{"compound": "GeTe2O8", "space_group": "C2/m", "method": "ML-r2SCAN", "electron Frohlich coupling": 1.53}
{"compound": "SrB2Se4", "space_group": "P21/c", "system": "interstitial B", "method": "ML-HSE06", "remark": "further charges may be stable", "transition level below conduction band (0/-1) [eV]": 1.53}
{"compound": "Cu4 K1 Sr3", "space_group": "P4/mmm, tetragonal", "method": "ML-r2SCAN", "longitudinal sound speed [km/s]": 3.20}
{"compound": "C3 Cl10 Co2 N14", "space_group": "P-1, triclinic", "method": "ML-r2SCAN+rVV10", "elastic constant (C13) [GPa]": 11}